Learned estimates of DFT results for real and hypothetical materials (not simulated directly)

crystal, symmetry, system, method, defect formation energy [eV]
AgMgInSe3, Cm, "neutral Se vacancy, Se-rich", ML-r2SCAN, 2.00
cubic SrB₃Pd₃, Pm3̄m, "neutral missing Sr atom, Sr-rich conditions", ML-r2SCAN, 2.43
C8H14O4, P21/c, "neutral H vacancy, H-rich", ML-r2SCAN, 1.94
monoclinic Y₆SbTe₅, C2/m, "neutral missing Y atom, Y-rich conditions", ML-r2SCAN+rVV10, 0.56
cubic YHf₄Mg₃C₄, F4̄3m, "neutral missing C atom, C-rich conditions", ML-r2SCAN, 2.71
tetragonal rubidium perrhenate (RbReO₄), I4₁/a, "neutral missing Re atom, Re-rich conditions", ML-r2SCAN, 10.24
hexagonal Ti₃Zn, P6₃/mmc, "neutral missing Ti atom, Ti-rich conditions", ML-r2SCAN, 2.17
hexagonal Sr₃Co₂Bi₂₇Au₄, P6/mmm, "neutral missing Bi atom, Bi-rich conditions", ML-r2SCAN, 0.08
monoclinic hafnium pyrovanadate (HfV₂O₇), P2₁, "neutral missing O atom, O-rich conditions", ML-r2SCAN, 4.47
orthorhombic Sr₂Sn₂O₅, Pbam, "neutral missing Sn atom, Sn-rich conditions", ML-r2SCAN, 3.07
trigonal YPdAg, P3m1, "neutral missing Y atom, Y-rich conditions", ML-r2SCAN, 3.03
Ti3O5, C2/c, "neutral O vacancy, O-rich", ML-r2SCAN, 5.98
monoclinic Ba₅OSe₄, P2₁/m, "neutral missing O atom, O-rich conditions", ML-r2SCAN, 5.39
tetragonal Ba₃VO₅, P4/mmm, "neutral missing O atom, O-rich conditions", ML-r2SCAN, 5.03
hexagonal LaTaSi₂N₄S, P6̄c2, "neutral missing N atom, N-rich conditions", ML-r2SCAN, 3.85
hexagonal TiTm₅, P6/mmm, "neutral missing Tm atom, Tm-rich conditions", ML-r2SCAN, 2.00
monoclinic Rb₂Cd₃O₄, C2/c, "neutral missing O atom, O-rich conditions", ML-r2SCAN, 2.79
ZnBe3O4, Cmce, "neutral Be vacancy, Be-rich", ML-r2SCAN, 8.26
rhombohedral PbGeSe₂, R3m, "neutral missing Ge atom, Ge-rich conditions", ML-r2SCAN+rVV10, 0.17
monoclinic cadmium metagermanate (CdGeO₃), C2/c, "neutral missing O atom, O-rich conditions", ML-r2SCAN, 3.29
CaGe2O5, Cmce, "neutral Ca vacancy, Ca-rich", ML-r2SCAN, 10.29
petzite (Ag₃AuTe₂), -, "neutral missing Ag atom, Ag-rich conditions", ML-r2SCAN+rVV10, 0.24
monoclinic Sr₃CoNb₂O₉, C2/m, "neutral missing O atom, O-rich conditions", ML-r2SCAN, 5.76
cubic RbK₄Ba₃Bi₄Ag₄O₂₄, P4̄3m, "neutral missing O atom, O-rich conditions", ML-r2SCAN, -0.18
cubic FeThTe, F4̄3m, "neutral missing Te atom, Te-rich conditions", ML-r2SCAN+rVV10, 3.94
hexagonal La₄MgSi₃O₁₃, P6₃, "neutral missing O atom, O-rich conditions", ML-r2SCAN, 5.94
monoclinic iron platinum (FePt), Cm, "neutral missing Fe atom, Fe-rich conditions", ML-r2SCAN+rVV10, 1.40
Ta2Mo7S2, I4/mmm, "neutral Ta vacancy, Ta-rich", ML-r2SCAN+rVV10, 3.22
rhombohedral La₄HfSn₃O₁₄, R3̄m, "neutral missing O atom, O-rich conditions", ML-r2SCAN, 4.89
rhombohedral Bi₃Cd, R3m, "neutral missing Bi atom, Bi-rich conditions", ML-r2SCAN+rVV10, 0.53
orthorhombic niobium monoboride (NbB), Cmcm, "neutral missing B atom, B-rich conditions", ML-r2SCAN, 3.02
hexagonal HfNiZn, P6̄2m, "neutral missing Hf atom, Hf-rich conditions", ML-r2SCAN, 3.44